At the ML-r2SCAN meta-GGA level, the Ni(I) alloy at 850 K shows a Gibbs free energy of grain boundary segregation of -1.30 eV.

According to ML-r2SCAN+U, BaLa2TiO5 (Immm, orthorhombic) has an elastic shear modulus of 57 GPa.

According to ML-r2SCAN+rVV10 with HSE06 band edges, an Ag2SO4 (011)/LaSeF (10-10) heterostructure has a VBO (Ag2SO4 relative to LaSeF) of -1.12 eV.

According to ML-r2SCAN+rVV10 with HSE06 band edges, monolayer MoSe2 on NbSe2 (remark: this method failed a lab check) has an electron barrier height of 1.63 eV.